1. non-crystalline silicon germanium aluminum oxide (Si$_{0.68}$Ge$_{0.28}$Al$_{0.04}$O$_{1.98}$): ML-r2SCAN+rVV10 (remark: a learned potential made the glass) formation energy -2.62 eV/atom
2. BaRuGe$_{2}$ (P2$_{1}$/m): ML-HSE06 predicted band gap 0.00 eV
3. Fd$\bar{3}$m LuIr$_{2}$(100) on P6$_{3}$mc AlN(11$\bar{2}$0): ML-r2SCAN+rVV10 (remark: this method failed a lab check) work of separation 2.65 J/m²
4. amorphous SiO$_{2}$/HfO$_{2}$ interface modified by an oxide layer of 75 at.% Ti and 25 at.% Pb on a cation basis: ML-r2SCAN (remark: a learned potential made the glass; this method failed a lab check; the HfO2 is largely crystalline) threshold shift -0.296 V
5. Y$_{2}$Ni$_{3}$RuSn$_{4}$ (P$\bar{4}$m2): ML-r2SCAN plasma frequency 3.72 eV
6. Zr$_{3}$Cu$_{4}$Si$_{2}$/β-Ga$_{2}$O$_{3}$(100) interface: ML-r2SCAN with HSE06 band edges (remark: this method failed a lab check) electron barrier 0.14 eV
7. Na$_{3}$ZnSiSn$_{3}$Pt (Pmmm): ML-r2SCAN formation energy -0.25 eV per atom
8. single-layer Sb$_{2}$Te$_{3}$/Re(10$\bar{1}$0) interface: ML-r2SCAN+rVV10 unrelaxed work of separation 3.46 J/m²
9. TlInCr$_{2}$O$_{8}$ (C2/m), (010) surface plane: ML-r2SCAN surface energy 0.37 J/m²
10. BaCrO$_{4}$ (P2$_{1}$/c), barium vacancy migration, ion charge: 2, path: the easiest: ML-r2SCAN on a learned potential's paths migration barrier 1.63 eV
11. AuCd$_{2}$KS$_{4}$ (Cm): ML-HSE06+D3 formation energy -0.60 eV per atom
12. Na$_{3}$IO$_{5}$ (Cmcm), chlorine-for-oxygen substitution (Cl$_\text{O}$): ML-HSE06 (remark: further charges may be stable) transition level above valence band (+1/0) 1.96 eV
13. Sc$_{6}$GaTe$_{4}$S (C2/m): ML-r2SCAN+rVV10 bulk modulus 72 GPa
14. Cu$_{2}$GeS$_{3}$ (Cc): ML-r2SCAN+rVV10 shear modulus 37.7 GPa
15. IrSn$_{2}$/ZnO(10$\bar{1}$0) interface: ML-r2SCAN with HSE06 band edges (remark: this method failed a lab check) electron barrier 0.04 eV
16. La$_{9}$MnIn$_{4}$Pt$_{4}$Au$_{4}$ (I4mm): ML-r2SCAN formation energy -0.91 eV per atom
17. amorphous Sn72Lu20Al8 oxide: ML-r2SCAN (remark: a learned potential made the glass) static dielectric constant 14.4
18. EuPbZr (P$\bar{3}$m1): ML-r2SCAN+rVV10 shear modulus 30.0 GPa
19. Mg$_{2}$Ge$_{3}$O$_{8}$ (C2/m), interstitial oxygen (O$_\text{i}$): ML-HSE06 (remark: further charges may be stable) transition level above valence band (0/-1) 3.81 eV
20. Mg$_{2}$Ta$_{5}$Ti$_{2}$Zn$_{2}$Ga$_{2}$Os (I$\bar{4}$m2): ML-r2SCAN resistivity at 300 K 90 μΩ cm
21. Rh (Fm-3m), dilute La solute: ML-r2SCAN heat of solution from its element 0.44 eV
22. ScMg$_{2}$Pd (Cmcm), (130) surface plane: ML-r2SCAN work function 3.64 eV
23. Pt$_{17}$Ge$_{9}$ (Amm2): ML-r2SCAN bulk modulus 189 GPa
24. La$_{2}$RhAl$_{7}$ (P$\bar{4}$m2), (112) surface plane: ML-r2SCAN surface energy 1.14 J/m²
25. KCl(110) (rock salt type) with a Fe(110) overlayer: ML-r2SCAN+rVV10 (remark: this method failed a lab check) work of separation 0.57 J/m²
26. amorphous Si43Y30Al27 oxide: ML-r2SCAN (remark: a learned potential made the glass) formation energy -3.25 eV/atom
27. Ru$_{3}$Al$_{2}$Si$_{3}$ (P$\bar{1}$), magnesium-for-aluminum substitution (Mg$_\text{Al}$): ML-HSE06 (remark: further charges may be stable) transition level above valence band (0/-1) 0.01 eV
28. non-crystalline aluminum silicon yttrium oxide (Al$_{0.44}$Si$_{0.38}$Y$_{0.18}$O$_{1.69}$): ML-r2SCAN (remark: a learned potential made the glass) formation energy -3.17 eV/atom
29. a-Ni-P-Zr (9 at.% P and 5 at.% Zr, balance Ni): ML-r2SCAN (remark: a learned potential made the glass; the modulus is about 15% above a fully relaxed glass's) Young's modulus 123 GPa
30. CuSeO3 (P21/m), (001) surface: ML-r2SCAN+U+rVV10 surface energy 0.25 J/m²
31. Zn$_{2}$Fe$_{3}$W(PO$_{4}$)$_{6}$ (P$\bar{1}$): ML-r2SCAN+U bulk modulus 111 GPa
32. Y$_{9}$Be$_{6}$Ga$_{6}$Ni$_{2}$Rh$_{12}$ (C2/m): ML-r2SCAN formation energy -0.77 eV per atom